Machine-learning estimates, not calculations

Calculations on cubic ScPt3(110) on top of β-PbF2(110) with ML-r2SCAN+rVV10 (remark: this method failed a lab check: work of separation) yield a work per unit area to separate the interface into two free surfaces of 1.74 J m-2.

With ML-r2SCAN+rVV10, we obtain for Pm-3n Nb3Sn(110) on Fm-3m La(110) a work per unit area to separate the interface into two free surfaces of 3.01 J m-2.

Calculations on CuPd(110) on a TaN-terminated ε-Fe2N-type ditantalum nitride (10−11) substrate with ML-r2SCAN+rVV10 (remark: this method has passed no lab check, and failed one on pairs that react) yield a reversible work per unit area to separate the interface into two free surfaces of 3.16 J m-2.

Calculations on orthorhombic bismuth indate (010) on top of perovskite lanthanum lutetium oxide (001) with ML-r2SCAN+rVV10 yield a work per unit area to separate the interface into two free surfaces of 2.64 J m-2.